Estimated by a model fitted to DFT

formula; method; remark; work of separation [J/m²]
Fd-3m Bi2Ru2O7(111) on R-3m Bi2Te3(0001); estimated r2SCAN+rVV10; this method failed a lab check: work of separation; 0.5
Bi₂O₃ (1̄01) with an Al (111) overlayer; estimated r2SCAN+rVV10; this method failed a lab check: a work of adhesion's change between two substrates; 1.1
MoO₂ (101̄) [P2₁/c] grown on Pt₃Si (111̄) [C2/m]; estimated r2SCAN+rVV10; -; 2
Fm-3m Al(100) on R32 Ni3S2(01-12); estimated r2SCAN+rVV10; -; 2.9
PrH₂ (111) [Fm3̄m] grown on Ag₃PS₄ (010) [Pmn2₁]; estimated r2SCAN+rVV10; this method failed a lab check: work of separation; 1.4
RuAl₂ (001) [Fddd] grown on InS (100) [Pnnm]; estimated r2SCAN+rVV10; -; 1.1
Pbam Ti9Se2(010) on Fm-3m Ir(111); estimated r2SCAN+rVV10; -; 3.9
ScAl₃ (110) [Pm3̄m] grown on Pt₂Si₃ (101̄0) [P6₃/mmc]; estimated r2SCAN+rVV10; -; 2.5
ZrRu (110) [Pm3̄m] grown on ScRh₃ (100) [Pm3̄m]; estimated r2SCAN+rVV10; -; 4.7
Pd₂Si (101̄0) [P6̄2m] grown on IrGe (001) [Pnma]; estimated r2SCAN+rVV10; -; 3
Fddd TiGe2(010) on Fd-3m Ti2C(100); estimated r2SCAN+rVV10; -; 2.4
Sr₂Nb₅O₉ (001) [P4/mmm] grown on Ba₂PCl (101̄4) [R3̄m]; estimated r2SCAN+rVV10; this method failed a lab check: work of separation; 0.9
P63mc ZnS(10-10) [4H polytype] on Fm-3m Cs2PbCl6(111); estimated r2SCAN+rVV10; -; 0.5
W₅Si₃ (101) with a Pt (111) overlayer; estimated r2SCAN+rVV10; this method has passed no lab check, and failed one on pairs that react; 4.8
CuSe₂ (001) [Pnnm] grown on InS (010) [Pnnm]; estimated r2SCAN+rVV10; this method failed a lab check: work of separation; 0.6
Nb₃S₄ (112̄0) [P6₃/m] grown on CuAu (110) [P4/mmm]; estimated r2SCAN+rVV10; -; 1.3
YNi₂ (111) [Fd3̄m] grown on Ga (100) [Cmce]; estimated r2SCAN+rVV10; -; 3.3
Ni(111) on Hf-ended HfB2(0001) (aluminium diboride structure); estimated r2SCAN+rVV10; this method has passed no lab check, and failed one on pairs that react; 5.4
NbO (100) [Pm3̄m] grown on Cu (110) [Fm3̄m]; estimated r2SCAN+rVV10; -; 3.1
MoP (101̄1) [P6̄m2] grown on Nb₂₁S₈ (100) [I4/m]; estimated r2SCAN+rVV10; -; 3.8
HfIr₃ (111) [Pm3̄m] grown on BaPdS₂ (110) [Cmcm]; estimated r2SCAN+rVV10; this method failed a lab check: work of separation; 2
Hf₂Te (100) [C2/m] grown on InF₃ (101̄4) [R3̄c]; estimated r2SCAN+rVV10; this method failed a lab check: work of separation; 2
BiVO₄ (010) [C2/c] grown on ZnPdF₆ (011̄2) [R3̄]; estimated r2SCAN+rVV10; -; 1
CrB (111) [Cmcm] grown on TaP (001) [I4₁md]; estimated r2SCAN+rVV10; -; 5.2